Wherever a method is named below, the value is a machine-learned estimate of what it would give, not a calculation or measurement. Some random noise has been added.

Modelling the 1NN complex of the Zr_Ga substitutional defect with one F atom in place of a host As atom in zinc-blende GaAs with surrogate HSE06, one finds that the pair binding energy (energy of the isolated neutral defects minus that of the neutral pair) is 1.47 eV.
With surrogate HSE06, the neutral-pair binding energy for the first-neighbour pair formed by the Mn_Ge substitutional defect and Li occupying one Ge site in SiGe, ordered as zinc blende (the real alloy is random) is 1.08 eV.
The predicted binding energy (energy released when two neutral defects form a neutral pair) for a defect pair in SiGe (F-43m) with the Sc-on-Ge substitution next to Sn occupying one Si site, using surrogate HSE06, is 0.67 eV.
The surrogate r2SCAN prediction for the impurity-modified work of separation of Au(001) bonded to β-gallia-type Ga2O3(010) with a sheet density of 1.1e15 F atoms per cm² in between (remark: not checked against measurements) is 1.2 J/m2.
Density functional theory with surrogate HSE06 puts the pair binding energy (neutral charge states, negative if unbound) for a pair of adjacent defects in Ge (Fd-3m) comprising Hf occupying one Ge site and one N atom in an interstitial position at about 2.2 eV.
At the surrogate HSE06 level, the interstitial trapping energy (energy before capture minus energy after, neutral charge states throughout) for the defect in silicon made by adding an extra Cu atom between lattice sites to a cluster of three Zn substituted next to a vacancy is about 1.9 eV.
The surrogate HSE06 number for the defect-pair binding energy of In2O3 with one Cr atom in place of a host In atom sitting right next to interstitial Ni (remark: all defects neutral) is 0.82 eV.
Surrogate HSE06 | an extra vanadium atom between lattice sites attached to a vacant site bordered by three B in substitutional positions in germanium | attachment energy (one extra neutral interstitial joining a neutral cluster, positive if bound) | 4.55 eV
In the case of a single Mg4V defect in germanium after capturing one S atom in an interstitial position (remark: all defects neutral), the interstitial trapping energy from surrogate HSE06 is about 5.6 eV.
For a system consisting of a defect pair in silicon with an extra Cl atom between lattice sites next to interstitial Ag (remark: all defects neutral), the surrogate HSE06 pairwise binding energy is 0.9 eV.
Surrogate r2SCAN predicts the interfacial work of separation (both surfaces relaxed, impurity retained by the one that binds it more strongly) for the NiAl(110)/HfN(001) (rock salt structure) junction incorporating 0.56 ML of Cr (remark: not checked against measurements) to be about 2.7 J/m².
Evaluating the interfacial segregation energy for NiGe on Si(001) with Mo at an interstitial site at the interface (remark: an idealized interface) with surrogate r2SCAN gives -2.04 eV.
